Output of a DFT surrogate.

crystal & functional & valence band offset of the film with respect to the substrate [eV] \\
\hline
R-3m Bi2Te2Se(0001) on P42/nmc ZrO2(101) & ML-r2SCAN+rVV10 with HSE06 band edges & 2.74 \\
Sb$_2$AsS$_2$ (20-1)/CuGaS$_2$ (101) heterostructure & ML-r2SCAN+rVV10 with HSE06 band edges & 0.80 \\
Sb$_2$S$_3$ (100)/CaGa$_4$O$_7$ (110) heterostructure & ML-r2SCAN+rVV10 with HSE06 band edges & 2.12 \\
BaTe$_2$ (112)/CuGaSe$_2$ (110) heterostructure & ML-r2SCAN+rVV10 with HSE06 band edges & 0.43 \\
BeF$_2$ (10-10)/PbSe (111) heterostructure & ML-r2SCAN+rVV10 with HSE06 band edges & -7.13 \\
Fm-3m SrF2(110) on I4/mmm Sr2TiO4(001) & ML-r2SCAN+rVV10 with HSE06 band edges & -3.73 \\
InAs (100)/MgS (100) heterostructure & ML-r2SCAN+rVV10 with HSE06 band edges & 1.89 \\
BaO$_2$ (001)/TlBr (110) heterostructure & ML-r2SCAN+rVV10 with HSE06 band edges & -0.18 \\